ML-r2SCAN meta-GGA gives Hf$_{2}$Se$_{3}$ (Cc) a predicted band gap of 0.00 eV.